# Predictions of a model fitted to DFT for materials that may not exist

Compound & Symmetry & Method & CBM effective mass [mₑ] \\
\hline
CuBe4O5 & P-4m2, tetragonal & ML-r2SCAN+U & 3.0 \\
Rb2S2O3·H2O & C2/m, monoclinic & ML-DFT (r2SCAN) & 1.40 \\
RbMn3AlO8 & Cm, monoclinic & ML-r2SCAN+U & 6.5 \\
Mg5TaNb3O15 & P-3m1 & ML-DFT (r2SCAN) & 1.78 \\
Ca4SiAsN3 & P21/c, monoclinic & ML-DFT (r2SCAN) & 0.67 \\
LaAuO3 & P21/c, monoclinic & ML-DFT (r2SCAN) & 3.0 \\
Al7O2F17 & C2, monoclinic & ML-DFT (r2SCAN) & 0.59 \\
SrMgAsH & P3m1, trigonal & ML-DFT (r2SCAN) & 0.48 \\
Sr2ZnF7 & P21/c & ML-r2SCAN+U & 15.6 \\
Cs2SiTeOS & Pc, monoclinic & ML-r2SCAN+rVV10 & 0.67 \\
LaCO & C2/m & ML-DFT (r2SCAN) & 1.86 \\
Li2Ca2PuNp2ReF16 & P3m1 & ML-r2SCAN+U & 35 \\
C6H8BaO10Se2 & P-1, triclinic & ML-r2SCAN+rVV10 & 5.5 \\
Ba2(O2)H6 & P-1, triclinic & ML-DFT (r2SCAN) & 0.88 \\
C2H6KNO4Cr2 & P21/c, monoclinic & ML-r2SCAN+rVV10 & 12.1 \\
Cs4KH3F2 & Immm & ML-r2SCAN+rVV10 & 0.70 \\
SrZnGa2S5 & Cm, monoclinic & ML-DFT (r2SCAN) & 0.33 \\
Sc2Ag2SeS3 & Cm, monoclinic & ML-DFT (r2SCAN) & 0.86 \\
Lu7YO12 & I212121, orthorhombic & ML-DFT (r2SCAN) & 0.48 \\
Cs4RbReO6 & C2/m, monoclinic & ML-DFT (r2SCAN) & 1.08 \\
FrSrSb & P4/nmm, tetragonal & ML-r2SCAN+rVV10 & 0.242 \\
C10H12BrNO3 & P21, monoclinic & ML-r2SCAN+rVV10 & 7.2 \\
La2AsITe & I-4m2, tetragonal & ML-DFT (r2SCAN) & 0.43 \\
As2NbO7F & Cmmm, orthorhombic & ML-DFT (r2SCAN) & 0.58 \\